Crystal & Symmetry & Method & r²SCAN energy gap without spin-orbit interaction [eV] \\
\hline
trigonal CsKSnBr6 & P312, No. 149 & ML-r2SCAN & 2.58 \\
K2TiBr5Cl & I4mm & ML-r2SCAN & 1.64 \\
Na2SnGeCl6 & R3 & ML-r2SCAN & 3.84 \\
Ge5H6N3NaO7 & P21/m & ML-r2SCAN & 3.76 \\
tetragonal Tl2Rb2OBr2 & I4/mmm, No. 139 & ML-r2SCAN & 2.15 \\
triclinic C8H17NSSi & P-1, No. 2 & ML-r2SCAN & 3.33 \\
trigonal KSrFeF6 & P-31c, No. 163 & ML-r2SCAN & 3.30 \\
tetragonal Rb2Na4TiPtSe4S3 & P4_2/mcm, No. 132 & ML-r2SCAN & 1.13 \\
hexagonal Cs2Se2O7 & P-62m, No. 189 & ML-r2SCAN & 4.13 \\
Al3O4F & Cc & ML-r2SCAN & 6.29 \\
orthorhombic RbSeO3F & Pnma, No. 62 & ML-r2SCAN & 4.37 \\
SrAlO2Cl & C2/m & ML-r2SCAN & 5.26 \\
hexagonal K3OBr & P6_3/mmc, No. 194 & ML-r2SCAN & 1.51 \\
orthorhombic Rb4SrSi3O9 & Ama2, No. 40 & ML-r2SCAN & 4.74 \\
monoclinic Ag2MgSnSe3S & Cm, No. 8 & ML-r2SCAN & 0.63 \\
orthorhombic Sr3ScAs3 & Pnma, No. 62 & ML-r2SCAN & 1.49 \\
K2BaSnAs2 & Pc & ML-r2SCAN & 0.83 \\
orthorhombic K7TaP4 & Pmn2_1, No. 31 & ML-r2SCAN & 1.72 \\
monoclinic Zn2(SO3)Cl2 & P2_1/m, No. 11 & ML-r2SCAN & 4.72 \\
orthorhombic LiCaAgPdF8 & Pccm, No. 49 & ML-r2SCAN & 0.88 \\
monoclinic C17H13NO4Ge & P2_1, No. 4 & ML-r2SCAN & 2.86 \\
orthorhombic CsHBrCl & Ima2, No. 46 & ML-r2SCAN & 5.36 \\
BaNaAl2SbO8 & P21/c & ML-r2SCAN & 3.44 \\
BaMgHfZrO6 & P21 & ML-r2SCAN & 4.68 \\
monoclinic InSCl & P2_1/c, No. 14 & ML-r2SCAN & 2.83 \\
trigonal KCdRhBr6 & P312, No. 149 & ML-r2SCAN & 1.92 \\
Rb2BiWO4(PO4) & Ibca & ML-r2SCAN & 4.48 \\
triclinic C11H13RhNO5Se & P-1, No. 2 & ML-r2SCAN & 1.67 \\
monoclinic ZnWO3F2 & P2_1/m, No. 11 & ML-r2SCAN & 4.03 \\
monoclinic C18H36P8O8S2 & P2_1/c, No. 14 & ML-r2SCAN & 4.34 \\
tetragonal Cd4Sn3O10 & I4/mmm, No. 139 & ML-r2SCAN & 1.27 \\
Rb2WS4 & Pnma & ML-r2SCAN & 2.12 \\